Machine-learning estimates, not calculations

{"formula": "h-BN", "sg": "P63/mmc", "case": "Mo at a site normally held by B and In at a site normally held by B on neighbouring sites", "xc": "ML-predicted HSE06", "remark": "shallow levels aren't counted", "energy of the -1/-2 transition above the valence band top [eV]": 5.21}
{"formula": "AlAs", "sg": "F-43m", "case": "Ga_As-V_As pair with charge +1, zinc-blende", "xc": "ML-predicted r2SCAN", "migration barrier [eV]": 2.41}